ML-r2SCAN meta-GGA gives YZrZn2Bi2 (Pm) an estimated band gap of 0.00 eV.

ML-r2SCAN meta-GGA predicts that AlRh5Au2 (I4/mmm) has a ΔEf of -0.20 eV atom⁻¹.

ML-r2SCAN meta-GGA gives the (100) Al2Nb3N surface (No. 213) a workfunction of 3.84 eV.

ML-r²SCAN+U gives CoRuF6 (R-3) a hole effective mass of 13.5 m₀.

ML-r2SCAN meta-GGA gives the (001) surface of HfZrSb (P4/nmm) a surface energy σ of 1.31 J/m².

ML-r²SCAN+rVV10 gives YKSiS4 (No. 11) a me* of 1.05 m₀.

ML-r²SCAN+rVV10 predicts that Ta-terminated tungsten carbide-type TaN(10−11) with a Li(110) overlayer (remark: this method failed a lab check) has a work of interfacial separation per unit area of 2.24 J/m².

ML-HSE06 hybrid DFT predicts that Si at the Sb position (SiSb) in Ba2Rb2SbP (No. 35) (remark: further charges may be stable) has a transition level ε(0/-1) measured from the VBM of 1.07 eV.

ML-r²SCAN+rVV10 predicts that amorphous GaAsSe (atomic ratio Ga:As:Se = 37:21:42) (remark: a learned potential made the glass) has a density ρ of 4.85 g/cm3.

ML-HSE06 hybrid DFT predicts that Ti at the Ge position (TiGe) in zinc metagermanate (ZnGeO3) (No. 148) (remark: further charges may be stable) has a transition level ε(0/-1) measured from the VBM of 4.53 eV.

ML-r²SCAN+rVV10 with HSE06 band edges predicts that a cubic Ca(111) contact to trigonal SrMg2Bi2(10-11) (remark: this method failed a lab check) has an n-type Schottky barrier of 0.15 eV.

ML-r²SCAN+rVV10 with HSE06 band edges predicts that Sn(100) on Na2O(111) (antifluorite structure) has an n-type Schottky barrier of 2.13 eV.